# Approximate values from a learned model (not first-principles results)

Formula, Space group, Functional, Remark, Result
Sc2MnIn3Rh12Se24, No. 62, ML-DFT (r2SCAN), -, E_f -0.74 eV atom⁻¹
junction between BaZrO3 and YScO3 on a (001) Ba0.5Sr0.5Zr0.5Ti0.5O3 substrate, -, an ML model of a dielectric-dependent hybrid+SOC, this method failed a lab check, valence band offset ΔEv (positive if lower in YScO3) -0.42 eV